All values below are estimates from a machine-learned model of what the named method would give, not calculations or measurements. Some random noise has been added.

For P on Ga's site next to Si on Sb's site in zinc-blende GaSb (F-43m), the pair binding energy for neutral pair from neutral constituents (positive if bound) expected from estimated HSE06 is 1.3 eV.
We consider an interstitial chromium atom neighboring antimony incorporated on the oxygen sublattice (Crᵢ–Sb_{O}) in α-quartz GeO₂, for which the estimated HSE06 binding energy (energy cost of separating the pair) for neutral defects is 2.26 eV.
In estimated HSE06, the binding energy of the complex (positive = bound) for neutral pair from neutral constituents associated with Bi on Al's site next to interstitial Pd in zinc-blende AlAs (F-43m) is about 0.4 eV.
Modelling the Mn_{i}–Cu_{C} pair in carbon (C) (Fd-3m) with estimated HSE06, one finds that the pair binding energy (neutral pair from neutral constituents, energy released on pairing) is about 5.87 eV.
Note that the estimated HSE06 binding energy for neutral defects (isolated defects minus complex) for a Be–Zn defect pair (Be_Al–Zn_i) in alpha-alumina is 7.3 eV.
Our estimated HSE06 estimate of the E_bind (neutral pair from neutral constituents, isolated defects minus complex) for the W–Te complex (W_Sc–Te_O) in C-type scandia is about 0.6 eV.
The predicted binding energy (positive if they attract) (between neutral defects) for a complex of Si substituting for O and a Na interstitial in α-SnO (P4/nmm, #129), using estimated HSE06, is 0.62 eV.
